Machine-learning estimates for possibly hypothetical materials.

Calculations on F4 Tl1 in Fdd2 with ML-r2SCAN yield a largest phonon DOS gap of 141 cm⁻¹.

With ML-r2SCAN, we obtain for P2 Sr1 in P43212 an energy of cohesion of 3.71 eV atom⁻¹.

Calculations on Co1 Fe1 N1 Ni2 in P4/m with ML-r2SCAN yield a mean atomic volume of 10.17 Å3/atom.

With ML-r²SCAN+SOC, we obtain for Ac1 F4 Tl1 in I41/amd a spin splitting of the conduction band of 0.0 meV.

With ML-r²SCAN+SOC, we obtain for Ca1 Cl7 F7 Sr1 Ta2 in P21/m an α (VB spin splitting) of 0.0000 eV Å.

With ML-r²SCAN+SOC, we obtain for Mo2 Ru1 Se4 in P-1 an α (VB spin splitting) of 0.0000 eV Å.

With ML-r²SCAN+rVV10, we obtain for ordered Cs1.5Rb0.5AgP in Pm a hole DOS effective mass of 2.48 m₀.

Calculations on Br6 Fr2 Th1 in Fm-3m with ML-r²SCAN+rVV10 yield an electron DOS mass m_de of 17.0 m₀.